{"compound": "CoGa3(001)/InGaN2(110) [wurtzite (10-10)]", "method": "ML-r2SCAN+rVV10 with HSE06 band edges", "remark": "this method failed a lab check", "barrier height ΦBn [eV]": -0.09}
{"compound": "tetragonal ordered Cd0.75Zn0.25Se", "space_group": "No. 121", "method": "ML-r2SCAN, quasi-harmonic to first order", "mean linear thermal expansion coefficient at 300 K from r2SCAN [ppm/K]": 5.5}
{"compound": "CaLa2Zn", "space_group": "P4mm", "method": "ML-r2SCAN, quasi-harmonic to first order", "mean linear thermal expansion coefficient at 300 K from r2SCAN [ppm/K]": 15.0}
{"compound": "W(110) on Ta3N5(011) (pseudobrookite structure)", "method": "ML-r2SCAN+rVV10 with HSE06 band edges", "barrier height ΦBn [eV]": 0.26}
{"compound": "tetragonal Ca3AlSi2Sn3Pt8", "space_group": "No. 81", "method": "ML-DFT (r2SCAN)", "bare plasma frequency ωpl [eV]": 3.66}
{"compound": "amorphous La65N15Ta7H13 at 2.452 g/cm³", "method": "ML-r2SCAN+rVV10", "remark": "a learned potential made the glass", "formation energy E_f [eV atom⁻¹]": -0.35}
{"compound": "hexagonal Ba2PdSi3", "space_group": "No. 191", "method": "ML-DFT (r2SCAN)", "incompressibility [GPa]": 61}
{"compound": "melt-quenched amorphous silicon tellurium titanium oxide (Te/(Si+Te+Ti) = 0.26, Ti/(Si+Te+Ti) = 0.06)", "method": "ML-r2SCAN+rVV10", "remark": "a learned potential made the glass", "Young modulus [GPa]": 57}
{"compound": "monoclinic Cd2Ga6S11", "space_group": "No. 5", "system": "F substitutional on S", "method": "ML-hybrid DFT (HSE06)", "remark": "further charges may be stable", "(0/1+) charge transition level above the VBM [eV]": 2.35}
{"compound": "orthorhombic Li3MgPd2", "space_group": "No. 25", "method": "ML-r2SCAN+rVV10", "bare plasma frequency ωpl [eV]": 5.73}
{"compound": "monoclinic Li3K2InBr6", "space_group": "No. 12", "method": "ML-hybrid DFT (HSE06)", "estimated bandgap energy [eV]": 3.80}
{"compound": "Sr3Y2Si3", "space_group": "C2/c", "system": "(100) surface", "method": "ML-DFT (r2SCAN)", "surface energy per unit area [J m-2]": 0.69}
{"compound": "Cu2HgSiTe4(001) deposited on WS2(0001)", "method": "ML-r2SCAN+rVV10 with HSE06 band edges", "valence band offset of Cu2HgSiTe4 with respect to WS2 [eV]": 0.84}
{"compound": "amorphous Al65Si29Sc4Ti2 oxynitride with 30% N", "method": "an ML model of a learned potential", "volumetric mass density [g/cm3]": 2.92}
{"compound": "tetragonal Tl2HgF4", "space_group": "No. 141", "method": "ML-r2SCAN+rVV10", "modulus of rigidity [GPa]": 10.3}
{"compound": "tetragonal Mn5Al2CrCo3", "space_group": "No. 123", "method": "ML-DFT (r2SCAN)", "bare plasma frequency ωpl [eV]": 2.97}